Formula & Symmetry & System & Functional & Remark & Result \\
\hline
YRh$_{5}$ contact on Ga$_{2}$AsSb(110) & - & - & ML-r2SCAN with HSE06 band edges & this method failed a lab check & hole Schottky barrier 0.2 eV \\
Pr$_{2}$OS$_{2}$ & P2$_{1}$/c, no. 14 & - & ML-r²SCAN & - & elastic constant C$_{12}$ 62 GPa \\
SrBi21Sb10 & Ibam & - & ML-r2SCAN+rVV10 & - & imaginary part of the interband dielectric function at 2 eV 30 \\
In2Si2O7 & C2/m & Cl on O's site, in the growth that favours it most & ML-r2SCAN with HSE06 band edges & further charges may be stable & formation energy in the 0 charge state with the Fermi level at the valence band maximum 3.7 eV \\